These calculated values have been blurred a little, so none is exact

At the approximate HSE06 level, N on O's site next to Zn on Sn's site in rutile SnO2 [P42/mnm] shows a binding energy Eb (> 0 is attractive) for N_O⁰ + Zn_Sn⁰ → (N_O-Zn_Sn)⁰ of 2.5 eV.
According to approximate HSE06, Be on Ga's site next to a vacancy of Ga in zinc-blende GaSb [F-43m] has a binding energy Eb (> 0 is attractive) for Be_Ga⁻¹ + V_Ga⁻¹ → (Be_Ga-V_Ga)⁻² of 0.23 eV.
At the approximate HSE06 level, Ca on Ga's site next to Cl on O's site in β-Ga2O3 [C2/m] shows a binding energy Eb (> 0 is attractive) for neutral defects of 4.22 eV.
At the approximate HSE06 level, a defect pair of the O vacancy and a Ga antisite on the Zn site in monoclinic IGZO [P2/m, #10] (compositionally ordered alloy) shows a charge-state transition level (+3/+1) referenced to the VBM of 1.65 eV.
According to approximate r2SCAN, vacancy-mediated Zn diffusion on the Ru sublattice in hcp ruthenium [P63/mmc, #194] has an energy barrier for three-dimensional migration of 1.77 eV.
At the approximate HSE06 level, a defect pair of N at the O position and Ga at the Si position in low quartz (silica) shows a charge-state transition level (+1/0) under the CBM of 6 eV.
At the approximate HSE06 level, a defect pair of the N vacancy and B at the Al position in wurtzite aluminum nitride (remark: B_Al–v_N can rearrange into a lower defect) shows a charge-state transition level (+1/0) referenced to the VBM of 4.51 eV.
According to approximate r2SCAN, vacancy-mediated Te diffusion on the Si sublattice in 3C-silicon carbide [F-43m, #216] (singly positive, unpaired electrons: 1) has an energy barrier for three-dimensional migration of 5.63 eV.
According to approximate HSE06, a vacancy of O next to a vacancy of Zr in monoclinic ZrO2 [P21/c] has a charge-state transition level (−2/−3) referenced to the VBM of 5.09 eV.
According to approximate HSE06, a defect pair of Zn at the Al position and Ge at the Al position in alpha-alumina (remark: some electrons of Ge_Al–Zn_Al(-4) may be the host's own; Ge_Al–Zn_Al(-4) may not be converged) has a charge-state transition level (−2/−4) referenced to the VBM of 7.3 eV.
At the approximate HSE06 level, As on Si's site next to Sn on Ge's site in zinc-blende SiGe [F-43m] (an ordered alloy) (remark: As_Si–Sn_Ge(+1) can rearrange into a lower defect; Sn_Ge(0) can rearrange into a lower defect) shows a binding energy Eb (> 0 is attractive) for Fermi energy at the conduction band edge of 0.5 eV.
At the approximate HSE06 level, a defect pair of Nb at the Ti position and Ga at the Ti position in rutile (titanium dioxide) (remark: sensitive to the host's soft mode) shows a binding energy Eb (> 0 is attractive) for Ga_Ti⁻¹ + Nb_Ti⁰ → (Ga_Ti-Nb_Ti)⁻¹ of 0.17 eV.
According to approximate HSE06, a defect pair of Zn at the Ga position and Mn at the Ga position in wurtzite gallium nitride has a charge-state transition level (−1/−2) referenced to the VBM of 2.44 eV.
At the approximate HSE06 level, a defect pair of the O vacancy and Mg at the Sc position in C-type scandium oxide shows a charge-state transition level (+1/0) under the CBM of 1.9 eV.
According to approximate HSE06, a defect pair of an interstitial F atom and S at the O position in monoclinic hafnium oxide (remark: S_O–F_i(+3) can rearrange into a lower defect; S_O–F_i can rearrange into a lower defect; the host may rearrange around S_O–F_i(+3)) has a charge-state transition level (+3/+2) referenced to the VBM of 0.67 eV.
At the approximate HSE06 level, a defect pair of the O vacancy and W at the Hf position in monoclinic ordered Hf0.5Zr0.5O2 [Pc, #7] (compositionally ordered alloy) shows a binding energy Eb (> 0 is attractive) for W_Hf⁺² + V_O⁺² → (W_Hf-V_O)⁺⁴ of 0.39 eV.
At the approximate HSE06 level, a defect pair of the O vacancy and Zr at the Y position in cubic yttrium oxide shows a binding energy Eb (> 0 is attractive) for Zr_Y⁺¹ + V_O⁺² → (Zr_Y-V_O)⁺³ of -0.34 eV.
At the approximate HSE06 level, a defect pair of substitutional Sn and substitutional Al in cubic carbon [Fd-3m, #227] shows a charge-state transition level (+1/0) referenced to the VBM of 3.33 eV.
According to approximate HSE06, a defect pair of the Si vacancy and Ti at the Si position in beta-silicon nitride (remark: Ti_Si–v_Si(0) can rearrange into a lower defect; the host may rearrange around Ti_Si–v_Si(0); the host may rearrange around Ti_Si–v_Si(-1); Ti_Si–v_Si can rearrange into a lower defect) has a charge-state transition level (0/−1) under the CBM of 5.05 eV.
According to approximate HSE06, a defect pair of Si at the La position and N at the O position in A-type lanthanum oxide has a charge-state transition level (+2/0) referenced to the VBM of 2.49 eV.
According to approximate HSE06, a defect pair of the Si vacancy and Ti at the Hf position in hafnon (hafnium silicate) (remark: the host may rearrange around Ti_Hf–v_Si(-5); Ti_Hf–v_Si(-5) may not be converged; Ti_Hf–v_Si can rearrange into a lower defect; v_Si(-4) may not be converged; v_Si can rearrange into a lower defect) has a binding energy Eb (> 0 is attractive) for Ti_Hf⁻¹ + V_Si⁻⁴ → (Ti_Hf-V_Si)⁻⁵ of -0.47 eV.
According to approximate HSE06, a defect pair of the Ca vacancy and Y at the Ca position in cubic calcium fluoride (remark: the host may rearrange around Y_Ca–v_Ca(+1)) has a charge-state transition level (+1/0) referenced to the VBM of 0.79 eV.
According to approximate HSE06, a defect pair of an interstitial H atom and N at the O position in rhombohedral lanthanum aluminate (remark: the host may rearrange around N_O–H_i(+2)) has a binding energy Eb (> 0 is attractive) for N_O⁺¹ + H_i⁺¹ → (N_O-H_i)⁺² of 0.55 eV.
At the approximate HSE06 level, a defect pair of the S vacancy and Ag at the Zn position in zincblende zinc sulfide shows a binding energy Eb (> 0 is attractive) for Fermi energy at the conduction band edge of 0.66 eV.
According to approximate HSE06, S migration by the vacancy mechanism in Si [Fd-3m] (diamond-cubic, on Si's site, paired with a vacancy of Si, charge +1, unpaired electrons: 1) (remark: The lowest form's or the saddle's largest moves, in the smaller cell and then in HSE06, add up to over 0.8 Å, so HSE06's value is less sure) has an energy barrier for three-dimensional migration of 2.36 eV.
At the approximate HSE06 level, a defect pair of Re at the Mo position and Cl at the S position in 2H-molybdenum disulfide [P63/mmc, #194] shows a charge-state transition level (+2/+1) under the CBM of 1.62 eV.
At the approximate HSE06 level, C on As's site next to a vacancy of Ga in zinc-blende GaAs [F-43m] (remark: C_As–v_Ga can rearrange into a lower defect) shows a charge-state transition level (−2/−3) referenced to the VBM of 0.59 eV.
At the approximate HSE06 level, Zn vacancy in zinc-blende ZnSe [F-43m] (remark: the host may rearrange around v_Zn(+1)) shows a charge-state transition level (+1/0) referenced to the VBM of 0.2 eV.
According to approximate HSE06, In vacancy in bixbyite In2O3 [Ia-3] (remark: the host may rearrange around v_In(+1)) has a charge-state transition level (+1/0) referenced to the VBM of 0.74 eV.